Machine-learning estimates, not calculations

β-Si3N4, Nb substituting for Si in the first coordination shell of Nb occupying one Si site | ML-estimated HSE06 (remark: shallow levels aren't counted) | 0/-1 ionization level above the VBM: 3.95 eV